# Approximate values from a learned model for possibly hypothetical materials

| crystal | space group | system | method | remark | E_vac − E_VBM [eV] |
|---|---|---|---|---|---|
| LiErSe2(0001) slab | R-3m | from the bulk band edges | ML-DFT-HSE06 | 4f levels left out | 4.72 |
| Mg3NiO4(010) slab | Cmcm | from the bulk band edges | ML-r²SCAN+U | - | 4.85 |
| BaSrTlAgTe2F2(101) slab | P4/nmm | from the bulk band edges | ML-DFT-HSE06 | - | 4.14 |
| BaMgHf2O6(101) slab | I-42m | from the bulk band edges | ML-DFT-r2SCAN | - | 5.99 |
| CsAgF6(0001) slab | R-3 | from the bulk band edges | ML-DFT-HSE06 | - | 10.31 |
| ZnBeS2(102) slab | I-42d | from the bulk band edges | ML-DFT-r2SCAN | - | 6.50 |
| Hf15ZrO32 | Im-3m | (110) surface, from the bulk band edges | ML-r²SCAN+U | - | 6.09 |
| CaGeSiO5(100) slab | C2/c | from the bulk band edges | ML-DFT-HSE06 | - | 8.10 |
| CaPt4As6(001) slab | C2/c | from the bulk band edges | ML-DFT-HSE06 | - | 4.52 |
| CdTi4O10·4H2O(100) slab | P-1 | from the bulk band edges | ML-r²SCAN+U | - | 7.18 |
| CdZn3TeSe3 | I-4 | (101) surface, from the bulk band edges | ML-r²SCAN+rVV10 | - | 5.88 |
| BaClI(101) slab | P4/nmm | from the bulk band edges | ML-DFT-r2SCAN | - | 7.01 |
| Mg3(VO4)2(001) slab | P2_1/c | from the bulk band edges | ML-DFT-HSE06 | - | 8.32 |
| BeNiO2(201) slab | P2_13 | from the bulk band edges | ML-DFT-r2SCAN | - | 5.80 |
| Ca9Fe2N8(11-1) slab | C2/m | from the bulk band edges | ML-DFT-r2SCAN | - | 2.30 |
| Ba2GeO4(111) slab | Fddd | from the bulk band edges | ML-DFT-HSE06 | - | 4.60 |